Estimates, from a fitted model

compound | ML-estimated bandgap [eV]
CuIn0.98Al0.02Se2 [I-42d, No. 122]: 1.0
NiV1.5As0.5O6: 2.1
Na2.91Cs0.09Bi: 0.12
Mn2Cr0.5Co0.5O4 [C2/c, No. 15]: 1.8
Sm2TaNbAg6S11: 1.6
ZnBiSe3: 1.1
Cd0.75LiZn0.25P: 1.5
GePb2Se4: 1.1